Surrogate-model predictions

Crystal & Method & Remark & Work of separation [J/m²] \\
\hline
B2 TiTc(100)/hexagonal LiO(10-12) & ML-r²SCAN+rVV10 & this method failed a lab check: work of separation & 7.97 \\
Fd-3m ZrMo2(111) on P212121 BaSiO3(001) & ML-r²SCAN+rVV10 & this method failed a lab check: work of separation & 1.63 \\
fluorite-type PtIn2(110)/orthorhombic TiGe2(001) & ML-r²SCAN+rVV10 & - & 2.08 \\
rhombohedral RbLaO2(0001)/6H SiC(0001)B & ML-r²SCAN+rVV10 & - & 0.89 \\